Estimates, from a fitted model

Columns: ML-estimated band gap [eV]; ML-estimated atomic volume Ω [Å³]; ML-estimated thermal conductivity k [W m⁻¹ K⁻¹]; ML-estimated highest zone-centre phonon frequency [cm^-1]
AgNbS$_{2}$O: 1.19, 16.64, 1.06, 647
Nb2S4O13: 3.38, 14.62, 2.90, 1180
LiYIr$_{3}$O$_{8}$ [R-3]: 0.34, 11.21, 4.48, 722
KNb$_{4}$BrO$_{6}$: 1.17, 14.81, 5.5, 710
AsTi2O6: 2.93, 11.15, 3.72, 907
Ga2CoTe4: 1.00, 28.3, 2.87, 241
Gd3Ga0.05B0.95MoO9: 3.55, 12.43, 1.68, 1185
Ho$_{2}$Hg$_{6}$Pb$_{3}$S$_{15}$: 1.80, 24.0, 0.498, 350